rhombohedral ScAl(InO3)2 (#148); ML-HSE06 hybrid DFT; high-frequency dielectric constant: 3.90